Sr5Ca3Se8 [R-3m] by ML-r2SCAN+rVV10 → vibrational free energy (200 K) -3 meV/atom
bismuth cobalt manganese oxide BiCoMn2O6 [P-3m1] by ML-r2SCAN+U → vibrational free energy (200 K) 55 meV/atom